{"formula": "Co5 Cs2 Dy1 S10", "sg": "P-1", "case": "V_Co^{0}, cobalt-rich environment", "xc": "ML-DFT-r2SCAN", "ΔE_f [eV]": 2.01}